Machine-learning estimates, not calculations

## polar orthorhombic HfO2, substitutional Sc on the Hf sublattice next to Ta replacing a Hf atom
ML-HSE06 results
binding energy (attraction positive) for Sc_Hf(-1) + Ta_Hf(-5) → Sc_Hf–Ta_Hf(-6): -0.54 eV

## 4H-SiC, As occupying one C site immediately neighbouring As occupying one Si site
ML-predicted HSE06 results
binding energy (positive if they attract) (between neutral defects): 0.47 eV